Estimated by a model fitted to DFT

Zn migration by the vacancy mechanism in Si in Fd-3m (diamond-cubic, on Si's site, paired with a vacancy of Si, charge 0) was studied in estimated HSE06, where its migration barrier equals 1.51 eV.
Within ML-predicted HSE06, the titanium–vacancy pair moving on the boron sublattice in zinc-blende BAs (q=-1) is found to have a migration barrier of 3.8 eV.
Within estimated r2SCAN, the tellurium–vacancy pair moving on the oxygen sublattice in bixbyite Sc₂O₃ (q=+2) is found to have a migration barrier of 2.47 eV.
Be migration by the interstitial mechanism in BN in F-43m (zinc-blende, charge +2) was studied in estimated r2SCAN, where its migration barrier equals 1.56 eV.
Within ML-estimated r2SCAN, the bromine–vacancy pair moving on the fluorine sublattice in fluorite-type CaF₂ (q=+1) is found to have a migration barrier of 1.72 eV.
Agᵢ diffusion in monoclinic HfO₂ (q=0) was studied in ML-predicted r2SCAN, where its migration barrier equals 2.1 eV.
Within estimated r2SCAN, Ruᵢ diffusion in monoclinic ZrO₂ (q=+2) is found to have a migration barrier of 3.6 eV.
Within ML-HSE06, Wᵢ diffusion in garnet Y₃Al₅O₁₂ (q=+6) is found to have a migration barrier of 1.95 eV.
Within ML-r2SCAN, Cᵢ diffusion in tetragonal SnO (q=0) is found to have a migration barrier of 1.23 eV.
Within ML-predicted HSE06, Teᵢ diffusion in zinc-blende GaP (q=+2) is found to have a migration barrier of 1.46 eV.
In migration by the vacancy mechanism in TaN in P-6m2 (WC-type, on N's site, paired with a vacancy of N) was studied in ML-r2SCAN, where its migration barrier equals 5.31 eV.
O migration by the vacancy mechanism in SiC in F-43m (3C, on C's site, paired with a vacancy of C, charge -2) was studied in surrogate r2SCAN, where its migration barrier equals 3.84 eV.